Estimated by a model fitted to DFT

| Compound | Theory | Remark | Separation work [J/m²] |
|---|---|---|---|
| Pnnm NiSb2(110) on Pnma GeSe(001) | surrogate r²SCAN+rVV10 | this method failed a lab check: work of separation | 0.49 |
| rhombohedral KBrO3(11-20) with an orthorhombic PtGe(011) overlayer | surrogate r²SCAN+rVV10 | this method failed a lab check: work of separation | 1.07 |
| P4/mmm TiAlN2(001) [rock salt (100)] on I4/mmm TiAl3(001) | surrogate r²SCAN+rVV10 | - | 2.77 |
| cubic CdS(110) with a tetragonal Mn2Au(001) overlayer | surrogate r²SCAN+rVV10 | this method failed a lab check: work of separation | 1.5 |